ML estimates (not calculations).

crystal  space group  system  method  remark  result
ScOCl  Pmmn, No. 59  vacant Cl site (Va_Cl), at the allowed chemical potentials that minimize its formation energy  ML-r2SCAN+rVV10 with HSE06 band edges  further charges may be stable  formation energy with Fermi level in mid gap -0.3 eV
Ca2LaRuO6  Pc, No. 7  Ru antisite on the Ca site (Ru_Ca), at the allowed chemical potentials that minimize its formation energy  ML-r2SCAN with HSE06 band edges  further charges may be stable  formation energy with Fermi level in mid gap 0.7 eV
Sr2O3  Pnma, No. 62  vacant O site (Va_O), at the allowed chemical potentials that minimize its formation energy  ML-r2SCAN+rVV10 with HSE06 band edges  further charges may be stable  formation energy with Fermi level in mid gap 0.2 eV
BaPt2P3  P21/c, No. 14  O dopant on a P site (O_P), at the allowed chemical potentials that minimize its formation energy  ML-r2SCAN with HSE06 band edges  further charges may be stable  formation energy with Fermi level in mid gap 2.3 eV
Cu3Ga3Te4Se2  C2, No. 5  F dopant on a Te site (F_Te), at the allowed chemical potentials that minimize its formation energy  ML-r2SCAN+rVV10 with HSE06 band edges  further charges may be stable  formation energy with Fermi level in mid gap 2.0 eV
Ba3SiO5  I4/mcm, No. 140  F dopant on an O site (F_O), at the allowed chemical potentials that minimize its formation energy  ML-r2SCAN with HSE06 band edges  further charges may be stable  formation energy with Fermi level in mid gap -0.5 eV
SrAl2O4  P63  interstitial Cl, in the growth that favours it most  ML-r2SCAN with HSE06 band edges  further charges may be stable  formation energy with Fermi level in mid gap 1.6 eV
Sr3Al2As4  C2/c  Si on As's site, in the growth that favours it most  ML-r2SCAN+rVV10 with HSE06 band edges  further charges may be stable  formation energy with Fermi level in mid gap 0.9 eV
ThZr2GeO8  Cm, No. 8  Sb dopant on a Zr site (Sb_Zr)  an ML model of the study of a defect (r2SCAN, against HSE06's band edges, with one trapped carrier's self-interaction removed)  further charges may be stable  defect's formation energy in mid-gap, under the growth that favours it 0.5 eV
ordered Ga0.25Al0.75P  P-43m, No. 215  Fe dopant on a Ga site (Fe_Ga)  an ML model of the study of a defect (r2SCAN, against HSE06's band edges, with one trapped carrier's self-interaction removed)  further charges may be stable  defect's formation energy in mid-gap, under the growth that favours it 1.4 eV
MgNb2O6  Pbcn, No. 60  Cl interstitial defect (Cl_i), at the allowed chemical potentials that minimize its formation energy  ML-r2SCAN with HSE06 band edges  further charges may be stable  formation energy with Fermi level in mid gap 5.1 eV
GeO2  P42/mnm  As on Ge's site, in the growth that favours it most  ML-r2SCAN with HSE06 band edges  further charges may be stable  formation energy with Fermi level in mid gap 0.0 eV
AgHg2AlTe4  Pmn21, No. 31  Te antisite on the Hg site (Te_Hg), at the allowed chemical potentials that minimize its formation energy  ML-r2SCAN with HSE06 band edges  further charges may be stable  formation energy with Fermi level in mid gap 1.2 eV
Mg2NbN3  C2/c, No. 15  W dopant on a Nb site (W_Nb), at the allowed chemical potentials that minimize its formation energy  ML-r2SCAN with HSE06 band edges  further charges may be stable  formation energy with Fermi level in mid gap -0.1 eV
RbTm3TaAs3O15  Pnma, No. 62  O interstitial (O_i), at the allowed chemical potentials that minimize its formation energy  ML-r2SCAN with HSE06 band edges  further charges may be stable  formation energy with Fermi level in mid gap 2.3 eV
La3Al5S12  Ia-3d, No. 230  Mg dopant on an Al site (Mg_Al), at the allowed chemical potentials that minimize its formation energy  ML-r2SCAN+rVV10 with HSE06 band edges  further charges may be stable  formation energy with Fermi level in mid gap 0.2 eV
LiNbO3  R3c, No. 161  N dopant on an O site (N_O), at the allowed chemical potentials that minimize its formation energy  ML-r2SCAN with HSE06 band edges  further charges may be stable  formation energy with Fermi level in mid gap 2.3 eV
InScO3  R3c  In on Sc's site  an ML model of the study of a defect (r2SCAN, against HSE06's band edges)  further charges may be stable  defect's formation energy in mid-gap, under the growth that favours it 0.0 eV
C6H4N2O7  P21, No. 4  N interstitial (N_i), at the allowed chemical potentials that minimize its formation energy  ML-r2SCAN with HSE06 band edges  further charges may be stable  formation energy with Fermi level in mid gap 3.1 eV
ZnCoSbTe  R3m, No. 160  Fe interstitial defect (Fe_i), at the allowed chemical potentials that minimize its formation energy  ML-r2SCAN+rVV10 with HSE06 band edges  further charges may be stable  formation energy with Fermi level in mid gap 2.0 eV
Ge2SiAs3  C2/m, No. 12  C dopant on an As site (C_As), at the allowed chemical potentials that minimize its formation energy  ML-r2SCAN+rVV10 with HSE06 band edges  further charges may be stable  formation energy with Fermi level in mid gap 2.3 eV
Sb2Te3  R-3m, No. 166  Fe dopant on a Sb site (Fe_Sb)  an ML model of the study of a defect (r2SCAN+rVV10, against HSE06's band edges)  further charges may be stable  defect's formation energy in mid-gap, under the growth that favours it 0.2 eV
MgBe3Te2Se2  Pmn21  Au on Mg's site  an ML model of the study of a defect (r2SCAN, against HSE06's band edges)  further charges may be stable  defect's formation energy in mid-gap, under the growth that favours it 0.3 eV
CdInPS  R3m, No. 160  Zn dopant on an In site (Zn_In)  an ML model of the study of a defect (r2SCAN+rVV10, against HSE06's band edges)  further charges may be stable  defect's formation energy in mid-gap, under the growth that favours it 0.8 eV